## non-crystalline Si$_{0.64}$Al$_{0.36}$O$_{1.149}$N$_{0.447}$
ML-r²SCAN+rVV10 results
remark: a learned potential made the glass
ΔE$_f$: -2.43 eV/atom

## CsGe3Sb3 (Pnma), O on Sb's site, in the growth that favours it most
ML-r²SCAN+rVV10 with HSE06 band edges results
remark: further charges may be stable
defect formation energy at mid-gap: 1.93 eV

## monoclinic MgCd$_3$Ga$_3$Sb$_3$Te$_3$S(0 0 1) surface (#6)
an ML model of the study of adsorption in HSE06 (starting from r²SCAN+rVV10's structures) results
S adsorption energy (HSE06): 0.18 eV

## As(0001)/ML HfS$_2$
ML-r²SCAN+rVV10 results
ideal work of separation (unrelaxed): 0.28 J m⁻²